{"compound": "Ti5Si3 on β-Ga2O3(-201)", "method": "ML-r2SCAN", "interfacial energy γ [J m-2]": -2.19}
{"compound": "orthorhombic silver gallium diselenide", "method": "ML-r2SCAN+rVV10", "elastic shear modulus [GPa]": 17.0}
{"compound": "Mg₂CuZn₂", "space_group": "#36", "system": "(1 1 0) surface plane", "method": "ML-r2SCAN", "vacuum work function [eV]": 3.85}
{"compound": "Al₄TiO₈", "space_group": "#12", "system": "(0 0 1) surface plane, from the bulk band edges", "method": "ML-HSE06", "IP [eV]": 9.52}
{"compound": "amorphous P₂₀.₈Ba₆.₆La₅.₆O₆₇", "method": "ML-r2SCAN+rVV10", "remark": "a learned potential made the glass", "tensile modulus [GPa]": 47.2}
{"compound": "amorphous Sr₁₇Si₁₀.₅Al₈.₅Ti₄.₄O₅₉.₆", "method": "ML-r2SCAN", "remark": "a learned potential made the glass", "per-atom formation energy [eV per atom]": -3.21}
{"compound": "Ni3Ir on amorphous HfO2 with 2 O/nm² between them", "method": "ML-r2SCAN", "remark": "a learned potential made the glass", "work of adhesion Wad for rigid separation [J m-2]": 2.33}
{"compound": "K₂Na₃LiTh₃Br₁₈", "space_group": "#2", "method": "ML-r2SCAN", "ε_elec from r2SCAN": 3.07}